Estimates, from a fitted model

For each compound: ML-estimated thermal conductivity k [W/m·K]; ML-estimated volume modulus [GPa]
Li<sub>2</sub>TbYbF<sub>8</sub>: 2.72, 80
NaInMn: 3.51, 36.4
Dy<sub>3</sub>GaPtS<sub>7</sub>: 1.27, 81
Ba<sub>3</sub>ZnO<sub>4</sub>: 1.28, 81
Sr<sub>4</sub>GdFe<sub>3</sub>O<sub>10</sub>: 2.78, 128
I41md NbP0.57N0.38: 21.9, 242
Cd<sub>0.73</sub>Hg<sub>0.27</sub>Te: 1.28, 39.9
K<sub>2</sub>TiTeO<sub>6</sub>: 5.00, 134